Surrogate-model predictions

Substitutional Mn on the Zr sublattice paired with an extra, interstitial Na atom in monoclinic ZrO2 was studied in ML-HSE06 (remark: shallow levels aren't counted), where its +1/0 charge-state transition energy above the VBM equals 1.66 eV. Within ML-predicted HSE06, the nearest-neighbour configuration of Sc occupying one Si site and one H atom in an interstitial position in α-quartz SiO2 (remark: shallow levels aren't counted) is found to have a ε(0/-2) referenced to the valence band edge of 6.35 eV. Within ML-estimated HSE06, a single Te atom replacing O in the first coordination shell of the Be_i defect in monoclinic HfO2 (remark: shallow levels aren't counted) is found to have a +8/+6 level, VBM-referenced of 0.59 eV. Fe at a site normally held by Ga with a single Ga interstitial as its nearest neighbour in wurtzite GaN was studied in ML-estimated HSE06 (remark: shallow levels aren't counted), where its transition level for +3/+2 relative to the VBM equals 0.6 eV. A complex of Li replacing a Ga atom and substitutional W on the Ga sublattice in beta-Ga2O3 was studied in surrogate HSE06 (remark: shallow levels aren't counted), where its 0/-1 charge-state transition energy above the VBM equals 3.25 eV. The La_W-F_i pair in bulk 2H-WS2 was studied in ML-estimated HSE06 (remark: shallow levels aren't counted), where its location of ε(0/-1) above the valence band edge equals 0.48 eV. N on C's site next to interstitial F in cubic diamond (C) was studied in ML-HSE06 (remark: shallow levels aren't counted), where its location of ε(0/-1) above the valence band edge equals 4.62 eV. Within surrogate HSE06, magnesium replacing an aluminum atom next to an extra, interstitial carbon atom in w-AlN (remark: shallow levels aren't counted) is found to have a +3/+1 level relative to the VBM of 1.44 eV. Within ML-HSE06, a C_i interstitial beside Br replacing a Ge atom in diamond-cubic Ge (remark: shallow levels aren't counted) is found to have a transition level for +1/0 relative to the VBM of 0.61 eV. Within surrogate HSE06, C on In's site next to Re on In's site in cubic In2O3 (remark: shallow levels aren't counted) is found to have a transition level above valence band (+2/+1) of 2.4 eV. Within ML-predicted HSE06, a nearest-neighbor pair of Ti at a Mg site and substitutional In on the Mg sublattice in rock-salt MgO (remark: shallow levels aren't counted) is found to have a transition level above valence band (+3/+2) of 2.65 eV. Lithium at an interstitial site complexed with a substitutional vanadium impurity at the silicon site in 4H-carborundum was studied in ML-HSE06 (remark: shallow levels aren't counted), where its ε(2+/+) − E_v equals 0.63 eV. Within surrogate HSE06, the Cl_O-W_Al pair in corundum (Al2O3) (remark: shallow levels aren't counted) is found to have an energy of the +3/+2 transition above the valence band top of 2.93 eV. The nearest-neighbour configuration of substitutional B on the In site and Zn occupying one Ga site in crystalline InGaZnO4, with Ga and Zn ordered in rows was studied in estimated HSE06 (remark: shallow levels aren't counted), where its 0/-1 thermodynamic level (from VBM) equals 0.87 eV.